Surrogate-model predictions for known or invented materials:

| Crystal | Theory | Valence band offset (film relative to the substrate) [eV] |
|---|---|---|
| ScAlN2(010) [wurtzite (10-10)] grown on CdCl2(0001) | ML-r2SCAN+rVV10 with HSE06 band edges | 3.83 |
| monoclinic Al2O3(100) grown on KHgF3(100) | ML-r2SCAN+rVV10 with HSE06 band edges | -0.20 |
| BaB2Se6(001) grown on CuBS2(110) | ML-r2SCAN+rVV10 with HSE06 band edges | -0.09 |
| SrF2(110) grown on CsPbF3(100) | ML-r2SCAN+rVV10 with HSE06 band edges | -4.34 |
| Rb2CaH4(001) grown on c-BN(110) | ML-r2SCAN+rVV10 with HSE06 band edges | 2.31 |
| Fm-3m Cs2SnCl6(110) on F-43m AlAs(100) | ML-r2SCAN+rVV10 with HSE06 band edges | -2.94 |
| BaSiF6(10-10) grown on MgTe(10-10) | ML-r2SCAN+rVV10 with HSE06 band edges | -5.40 |
| Ag2O3(010) grown on Cs2HgO2(101) | ML-r2SCAN+rVV10 with HSE06 band edges | -0.40 |
| cubic HfO2(111) grown on CuBS2(103) | ML-r2SCAN+rVV10 with HSE06 band edges | -2.40 |
| Pnma AlO2H(100) on Pmc21 AlInN2(010) [wurtzite (10-10)] | ML-r2SCAN+rVV10 with HSE06 band edges | -2.24 |
| BaTe3(001) grown on Te2O5(100) | ML-r2SCAN+rVV10 with HSE06 band edges | 2.19 |
| CsICl2(01-12) grown on ScNiSb(110) | ML-r2SCAN+rVV10 with HSE06 band edges | -1.59 |